Estimates for ideal, clean interfaces

ML-predicted r²SCAN+rVV10 predicts that Fm-3m Pb(110) on a P2_1/m TiS3(10-1) substrate (remark: this method failed a lab check: work of separation) has an interfacial work of separation of 0.5 J/m².